Values estimated by a neural network for real and hypothetical materials (not simulated directly):

Calculations on a Ca vacancy (VCa) in orthorhombic Sr3CaO4 (space group Cmmm) (defect formation energy minimized over growth conditions) with ML-r²SCAN with HSE06 band edges (remark: further charges may be stable) yield a charge-state +2 formation energy (EF at the VB maximum) of 3.30 eV. Calculations on a Ge vacancy (VGe) in orthorhombic Y4GeO8 (space group Pnma) (defect formation energy minimized over growth conditions) with ML-r²SCAN with HSE06 band edges (remark: further charges may be stable) yield a charge-state +2 formation energy (EF at the VB maximum) of 2.93 eV. With ML-r²SCAN with HSE06 band edges, we obtain for a Ca vacancy (VCa) in rhombohedral Ca13MgAs6C2O9 (space group R3m) (defect formation energy minimized over growth conditions) (remark: further charges may be stable) a charge-state +2 formation energy (EF at the VB maximum) of 2.45 eV. With ML-r²SCAN with HSE06 band edges, we obtain for a Te vacancy (VTe) in trigonal CaSnTeO6 (space group P312) (defect formation energy minimized over growth conditions) (remark: further charges may be stable) a charge-state +2 formation energy (EF at the VB maximum) of 5.03 eV. Calculations on a Hf vacancy (VHf) in monoclinic Hf6TiSnO16 (space group P21/c) (defect formation energy minimized over growth conditions) with ML-r²SCAN with HSE06 band edges (remark: further charges may be stable) yield a charge-state +2 formation energy (EF at the VB maximum) of 4.92 eV. With ML-r²SCAN+rVV10 with HSE06 band edges, we obtain for Eu incorporated on the Sr sublattice (EuSr) in cubic SrTe (strontium telluride) (space group Fm-3m) (defect formation energy minimized over growth conditions) (remark: further charges may be stable) a charge-state +2 formation energy (EF at the VB maximum) of 0.42 eV. With ML-r²SCAN with HSE06 band edges, we obtain for Zn on S's site in Zn2SeS (space group P312) (in the growth that favours it most) (remark: further charges may be stable) a charge-state +2 formation energy (EF at the VB maximum) of -0.21 eV. Calculations on interstitial S in B2S3 (space group P-62c) (in the growth that favours it most) with ML-r²SCAN+rVV10 with HSE06 band edges (remark: further charges may be stable) yield a charge-state +2 formation energy (EF at the VB maximum) of 0.89 eV. With ML-r²SCAN+rVV10 with HSE06 band edges, we obtain for a Te-on-Zn antisite (TeZn) in orthorhombic ZnMgTe2 (space group Pmn21) (defect formation energy minimized over growth conditions) (remark: further charges may be stable) a charge-state +2 formation energy (EF at the VB maximum) of 0.92 eV. Calculations on N incorporated on the O sublattice (NO) in rhombohedral In3AlO6 (space group R-3) (defect formation energy minimized over growth conditions) with ML-r²SCAN with HSE06 band edges (remark: further charges may be stable) yield a charge-state +2 formation energy (EF at the VB maximum) of 0.82 eV. Calculations on interstitial Te in GeTe2 (space group P-3m1) (in the growth that favours it most) with ML-r²SCAN+rVV10 with HSE06 band edges (remark: further charges may be stable) yield a charge-state +2 formation energy (EF at the VB maximum) of 0.62 eV. With ML-r²SCAN with HSE06 band edges, we obtain for a Ti vacancy (VTi) in monoclinic Ca5Ti2N6 (space group C2/m) (defect formation energy minimized over growth conditions) (remark: further charges may be stable) a charge-state +2 formation energy (EF at the VB maximum) of 1.53 eV. With ML-r²SCAN with HSE06 band edges, we obtain for N incorporated on the S sublattice (NS) in trigonal Ca3SeS2 (space group P-3m1) (defect formation energy minimized over growth conditions) (remark: further charges may be stable) a charge-state +2 formation energy (EF at the VB maximum) of 1.18 eV. Calculations on an Ir vacancy (VIr) in monoclinic Nb2Ir2SnGe (space group Pm) (defect formation energy minimized over growth conditions) with ML-r²SCAN with HSE06 band edges (remark: further charges may be stable) yield a charge-state +2 formation energy (EF at the VB maximum) of 1.24 eV. Calculations on Cr incorporated on the Te sublattice (CrTe) in orthorhombic Rb2PdTeS (space group Imm2) (defect formation energy minimized over growth conditions) with ML-r²SCAN with HSE06 band edges (remark: further charges may be stable) yield a charge-state +2 formation energy (EF at the VB maximum) of 2.08 eV. With ML-r²SCAN with HSE06 band edges, we obtain for a Sr-on-Zn antisite (SrZn) in orthorhombic Sr2ZnO3 (space group Pnma) (defect formation energy minimized over growth conditions) (remark: further charges may be stable) a charge-state +2 formation energy (EF at the VB maximum) of 1.86 eV. Calculations on B incorporated on the O sublattice (BO) in monoclinic Mg3Mo2O9 (space group P21/m) (defect formation energy minimized over growth conditions) with ML-r²SCAN with HSE06 band edges (remark: further charges may be stable) yield a charge-state +2 formation energy (EF at the VB maximum) of -0.58 eV. Calculations on Fe on Mg's site in CaMgZr2N4 (space group R-3m) (in the growth that favours it most) with ML-r²SCAN with HSE06 band edges (remark: further charges may be stable) yield a charge-state +2 formation energy (EF at the VB maximum) of -0.49 eV. Calculations on a S vacancy (VS) in orthorhombic Sn7GeS16 (space group Immm) (defect formation energy minimized over growth conditions) with ML-r²SCAN with HSE06 band edges (remark: further charges may be stable) yield a charge-state +2 formation energy (EF at the VB maximum) of -1.28 eV. With ML-r²SCAN with HSE06 band edges, we obtain for interstitial S in ZrOS (space group P213) (in the growth that favours it most) (remark: further charges may be stable) a charge-state +2 formation energy (EF at the VB maximum) of 1.80 eV. With ML-r²SCAN with HSE06 band edges, we obtain for a Zn vacancy (VZn) in monoclinic Zn3(PO4)2 (zinc phosphate) (space group P21/c) (defect formation energy minimized over growth conditions) (remark: further charges may be stable) a charge-state +2 formation energy (EF at the VB maximum) of 2.56 eV. Calculations on Mg incorporated on the La sublattice (MgLa) in monoclinic LaBi3Te6 (space group P21/m) (defect formation energy minimized over growth conditions) with ML-r²SCAN+rVV10 with HSE06 band edges (remark: further charges may be stable) yield a charge-state +2 formation energy (EF at the VB maximum) of 1.33 eV. Calculations on a B vacancy (VB) in tetragonal Al2GaBO6 (space group I-4m2) (defect formation energy minimized over growth conditions) with ML-r²SCAN with HSE06 band edges (remark: further charges may be stable) yield a charge-state +2 formation energy (EF at the VB maximum) of 3.52 eV. With ML-r²SCAN with HSE06 band edges, we obtain for a native Sc interstitial (Sc_{i}) in monoclinic Sr6Zr3Sc2O15 (space group Pm) (defect formation energy minimized over growth conditions) (remark: further charges may be stable) a charge-state +2 formation energy (EF at the VB maximum) of -4.37 eV. Calculations on Ru incorporated on the Cd sublattice (RuCd) in cubic Cd4Te3Se (space group P-43m) (defect formation energy minimized over growth conditions) with ML-r²SCAN+rVV10 with HSE06 band edges (remark: further charges may be stable) yield a charge-state +2 formation energy (EF at the VB maximum) of 1.65 eV. With ML-r²SCAN with HSE06 band edges, we obtain for a La-on-Gd antisite (LaGd) in orthorhombic MgLa2Gd2O7 (space group P222) (defect formation energy minimized over growth conditions) (remark: further charges may be stable) a charge-state +2 formation energy (EF at the VB maximum) of -0.36 eV. Calculations on Mg incorporated on the Ga sublattice (MgGa) in monoclinic SrGaTaO5 (space group C2/c) (defect formation energy minimized over growth conditions) with ML-r²SCAN with HSE06 band edges (remark: further charges may be stable) yield a charge-state +2 formation energy (EF at the VB maximum) of 0.50 eV. With ML-r²SCAN+rVV10 with HSE06 band edges, we obtain for an In vacancy (VIn) in orthorhombic K2LiInP2 (space group Cmce) (defect formation energy minimized over growth conditions) (remark: further charges may be stable) a charge-state +2 formation energy (EF at the VB maximum) of 1.10 eV. With ML-r²SCAN with HSE06 band edges, we obtain for a vanadium-on-Sr antisite in monoclinic SrV2O6 (strontium metavanadate) (space group C2/m) (defect formation energy minimized over growth conditions) (remark: further charges may be stable) a charge-state +2 formation energy (EF at the VB maximum) of -4.04 eV. Calculations on a native S interstitial (S_{i}) in orthorhombic BaPtS2 (space group P21212) (defect formation energy minimized over growth conditions) with ML-r²SCAN+rVV10 with HSE06 band edges (remark: further charges may be stable) yield a charge-state +2 formation energy (EF at the VB maximum) of 1.09 eV. Calculations on a Se vacancy (VSe) in cubic Hg3MgSe4 (space group P-43m) (defect formation energy minimized over growth conditions) with ML-r²SCAN+rVV10 with HSE06 band edges (remark: further charges may be stable) yield a charge-state +2 formation energy (EF at the VB maximum) of -0.14 eV.